ML estimates for materials that may not exist (not first-principles results):

a-Sr0.62Si0.38O1.38 / ML-r2SCAN with HSE06's shift (remark: a learned potential made the glass; this method failed a lab check) / estimated Tauc gap: 5.39 eV
amorphous B54Zr27Mg19 oxynitride with 35% N / ML-r2SCAN with HSE06's shift (remark: a learned potential made the glass; this method failed a lab check) / estimated Tauc gap: 3.99 eV
a-Ge43Se23Te34 / ML-r2SCAN with HSE06's shift (remark: a learned potential made the glass; this method failed a lab check) / estimated Tauc gap: 0.57 eV
amorphous Si54P23B19Zr4 oxide / ML-r2SCAN with HSE06's shift (remark: a learned potential made the glass; this method failed a lab check) / estimated Tauc gap: 6.44 eV
amorphous Si77Ba12Sr11 oxynitride with 16% N / ML-r2SCAN with HSE06's shift (remark: a learned potential made the glass; this method failed a lab check) / estimated Tauc gap: 5.59 eV
amorphous Si51Al35B14 oxynitride with 32% N / ML-r2SCAN with HSE06's shift (remark: a learned potential made the glass; this method failed a lab check) / estimated Tauc gap: 5.47 eV
amorphous Si51Ga49 oxide / ML-r2SCAN with HSE06's shift (remark: a learned potential made the glass; this method failed a lab check) / estimated Tauc gap: 4.56 eV
a-Zr0.59Ba0.41O1.59 / ML-r2SCAN with HSE06's shift (remark: a learned potential made the glass; this method failed a lab check) / estimated Tauc gap: 5.19 eV
a-Nb0.64Y0.36O2.14 / ML-r2SCAN with HSE06's shift (remark: a learned potential made the glass; this method failed a lab check) / estimated Tauc gap: 4.39 eV
non-crystalline Al2O3-TiO2-SiO2 (35.7 mol% TiO2 and 9.3 mol% SiO2, balance Al2O3) / ML-r2SCAN with HSE06's shift (remark: a learned potential made the glass; this method failed a lab check) / estimated Tauc gap: 4.37 eV
a-Sc41Si23Te36 / ML-r2SCAN with HSE06's shift (remark: a learned potential made the glass; this method failed a lab check) / estimated Tauc gap: 1.76 eV
a-As48Sb15Se37 / ML-r2SCAN with HSE06's shift (remark: a learned potential made the glass; this method failed a lab check) / estimated Tauc gap: 1.07 eV
a-La0.81Si0.19OxNy (N/(N+O) = 0.22) / ML-r2SCAN with HSE06's shift (remark: a learned potential made the glass; this method failed a lab check) / estimated Tauc gap: 3.51 eV
a-S46Se28Te10Zn16 / ML-r2SCAN with HSE06's shift (remark: a learned potential made the glass; this method failed a lab check) / estimated Tauc gap: 1.28 eV
amorphous Hf64La20Al10Si6 oxynitride with 45% N / ML-r2SCAN with HSE06's shift (remark: a learned potential made the glass; this method failed a lab check) / estimated Tauc gap: 3.47 eV
a-As42Bi11S47 / ML-r2SCAN with HSE06's shift (remark: a learned potential made the glass; this method failed a lab check) / estimated Tauc gap: 1.52 eV
a-P20Sb54Te26 / ML-r2SCAN with HSE06's shift (remark: a learned potential made the glass; this method failed a lab check) / estimated Tauc gap: 0.29 eV
amorphous Ge7Te73S20 / ML-r2SCAN with HSE06's shift (remark: a learned potential made the glass; this method failed a lab check) / estimated Tauc gap: 0.60 eV
a-Si0.53Li0.24Al0.23O1.525 / ML-r2SCAN with HSE06's shift (remark: a learned potential made the glass; this method failed a lab check) / estimated Tauc gap: 6.66 eV
a-B0.58Si0.42OxNy (N/(N+O) = 0.33) / ML-r2SCAN with HSE06's shift (remark: a learned potential made the glass; this method failed a lab check) / estimated Tauc gap: 5.29 eV
a-Bi0.59Sc0.3Ta0.11O1.61 / ML-r2SCAN with HSE06's shift (remark: a learned potential made the glass; this method failed a lab check) / estimated Tauc gap: 3.45 eV
a-Al16Sb30Se54 / ML-r2SCAN with HSE06's shift (remark: a learned potential made the glass; this method failed a lab check) / estimated Tauc gap: 1.27 eV
a-Zr0.79K0.17Li0.04O1.685 / ML-r2SCAN with HSE06's shift (remark: a learned potential made the glass; this method failed a lab check) / estimated Tauc gap: 5.19 eV
a-Ti0.62Hf0.38OxNy (N/(N+O) = 0.42) / ML-r2SCAN with HSE06's shift (remark: a learned potential made the glass; this method failed a lab check) / estimated Tauc gap: 3.06 eV
a-Y0.8Al0.2O1.5 / ML-r2SCAN with HSE06's shift (remark: a learned potential made the glass; this method failed a lab check) / estimated Tauc gap: 5.38 eV
amorphous Ta86Te14 oxide / ML-r2SCAN with HSE06's shift (remark: a learned potential made the glass; this method failed a lab check) / estimated Tauc gap: 4.43 eV
amorphous Ti48Te41Nb11 oxide / ML-r2SCAN with HSE06's shift (remark: a learned potential made the glass; this method failed a lab check) / estimated Tauc gap: 3.66 eV
a-Mg32Sb39Se29 / ML-r2SCAN with HSE06's shift (remark: a learned potential made the glass; this method failed a lab check) / estimated Tauc gap: 1.22 eV
amorphous Y71Hf23Zr6 oxide / ML-r2SCAN with HSE06's shift (remark: a learned potential made the glass; this method failed a lab check) / estimated Tauc gap: 5.37 eV
amorphous Sb30Ge15La24Se31 / ML-r2SCAN with HSE06's shift (remark: a learned potential made the glass; this method failed a lab check) / estimated Tauc gap: 1.13 eV
amorphous Si90Sr10 oxynitride with 37% N / ML-r2SCAN with HSE06's shift (remark: a learned potential made the glass; this method failed a lab check) / estimated Tauc gap: 5.28 eV
amorphous Fe85Zn15 oxide / ML-r2SCAN with HSE06's shift (remark: a learned potential made the glass; this method failed a lab check) / estimated Tauc gap: 3.70 eV